Estimated by a model fitted to DFT

- rhombohedral perovskite LAO, Zr$_\text{Al}$–Y$_\text{La}$: ML-HSE E$_{bind}$ ((Y$_\text{La}$-Zr$_\text{Al}$)$^{+}$ from Y$_\text{La}^{0}$ + Zr$_\text{Al}^{+}$, positive if bound) 0.11 eV